ML estimates for real and hypothetical materials

| Crystal | Space group | System | Functional | Defect formation enthalpy ΔHf [eV] |
|---|---|---|---|---|
| Rh3SbTe | Cmcm, No. 63 | V_Rh×, under rhodium-rich conditions | ML-DFT-r2SCAN | 0.12 |